ML estimates for known or invented materials

crystal; symmetry; system; theory; remark; result
Yb2V5O24P4; Cm; -; ML-r2SCAN+U shifted to the HSE06 gap; -; long-wavelength birefringence 0.220
Nb3Bi7O18; P1; Bi vacancy defect, under the most favorable growth conditions for the defect; ML-r2SCAN with HSE06 band edges; further charges may be stable; formation energy at the VBM for charge state +1 2.73 eV
Al2GaNb5; I4/mmm; -; ML-r2SCAN meta-GGA; -; reflectance at 633 nm 57.1 %
In2MnTiTa; Cc; -; ML-r2SCAN meta-GGA; -; μ0M 0.014 T